Formula; Symmetry; Case; Method; Result
MnZn2Pt2O8; Pnma; temperature: 300; ML-DFT (r2SCAN); r2SCAN-BTE orientationally averaged lattice thermal conductivity at room temperature in the isotopically pure limit 9.5 W m-1 K-1
Ba4S3O9; P2; -; ML-DFT (r2SCAN); r2SCAN-BTE orientationally averaged lattice thermal conductivity at room temperature in the isotopically pure limit 0.79 W m-1 K-1
HgZnS2; R3m; -; ML-DFT (r2SCAN); r2SCAN-BTE orientationally averaged lattice thermal conductivity at room temperature in the isotopically pure limit 1.85 W m-1 K-1
AcVO4; Pnma; -; ML-DFT (r2SCAN); r2SCAN-BTE orientationally averaged lattice thermal conductivity at room temperature in the isotopically pure limit 2.25 W m-1 K-1
CuAlP2O6; R3; at a temperature of 300 K; ML-r²SCAN+rVV10; lattice thermal conductivity κ_pure of isotopically pure material 4.9 W m-1 K-1
BaB8C2N6; Pnnm; at a temperature of 300 K; ML-DFT (r2SCAN); lattice thermal conductivity κ_pure of isotopically pure material 42 W m-1 K-1
CuSb3N8; P21/c; -; ML-DFT (r2SCAN); r2SCAN-BTE orientationally averaged lattice thermal conductivity at room temperature in the isotopically pure limit 3.6 W m-1 K-1
LuTaZn2S4O2; C2/m; -; ML-DFT (r2SCAN); r2SCAN-BTE orientationally averaged lattice thermal conductivity at room temperature in the isotopically pure limit 5.8 W m-1 K-1
CaScAsSe; R3m; -; ML-DFT (r2SCAN); r2SCAN-BTE orientationally averaged lattice thermal conductivity at room temperature in the isotopically pure limit 9.2 W m-1 K-1
Pb2BN2F; Pnma; at a temperature of 300 K; ML-DFT (r2SCAN); lattice thermal conductivity κ_pure of isotopically pure material 1.47 W m-1 K-1
NaInSe2; I-42d; -; ML-r²SCAN+rVV10; r2SCAN-BTE orientationally averaged lattice thermal conductivity at room temperature in the isotopically pure limit 1.32 W m-1 K-1
Rb2Mg(SO4)2·6H2O; P21/c; at a temperature of 300 K; ML-DFT (r2SCAN); lattice thermal conductivity κ_pure of isotopically pure material 0.89 W m-1 K-1